Estimated by a model fitted to DFT

compound, space group, system, functional, remark, result
HfO2, -, "diffusing Cr interstitials with charge +2, polar orthorhombic", ML-estimated HSE06, -, rate-limiting migration barrier 2.77 eV
zinc-blende GaAs, -, complex of B at a Ga site and a F_i interstitial, surrogate HSE06, -, binding energy (positive if they attract) (B_Ga(0) + F_i(+1) → B_Ga–F_i(+1)) 0.27 eV
α-Al2O3, -, nearest-neighbour configuration of W on the Al sublattice and the Cl_i defect, estimated HSE06, -, binding energy of the complex formed via W_Al(+1) + Cl_i(-1) → W_Al–Cl_i(0) 1.66 eV
"hafnon, HfSiO4", -, nearest-neighbor pair of a P_Si substitution and substitutional B on the Hf sublattice, estimated HSE06, -, association energy for B_Hf(-1) + P_Si(+1) → B_Hf–P_Si(0) 0.88 eV
baddeleyite (ZrO2), -, Re on Zr's site next to Si on O's site, ML-predicted HSE06, -, binding energy in the neutral charge state 2.46 eV
Si-I, -, interstitial Cu next to interstitial Fe, ML-predicted HSE06, -, pair binding energy for a Fermi level at the conduction band's bottom 0.42 eV
In2O3, Ia-3, "P_O–V_O pair with charge +1, bixbyite", surrogate r2SCAN, -, rate-limiting migration barrier 2.13 eV
w-AlN, -, P on N's site next to Sc on Al's site, surrogate HSE06, -, binding energy (attraction positive) for P_N(0) + Sc_Al(0) → P_N–Sc_Al(0) -0.1 eV
wurtzite BeO, P63mc, empty O lattice site immediately neighbouring the Y-on-Be substitution, ML-estimated HSE06, -, binding energy when E_F lies at the conduction band's bottom 4.04 eV
4H-SiC, -, one Lu atom in place of a host C atom next to Sb at a site normally held by Si, surrogate HSE06, shallow levels aren't counted, location of ε(+1/0) above the valence band edge 1.67 eV
2H-WSe2, P63/mmc, nearest-neighbor pair of a Nb_W substitution and germanium in place of one tungsten atom, ML-predicted HSE06, -, binding energy (positive if they attract) (between neutral defects) -0.02 eV
diamond (C), -, complex of Ag at a C site and substitutional Mo on the C sublattice, ML-HSE06, -, "binding energy, neutral complex from neutral partners 7.04 eV"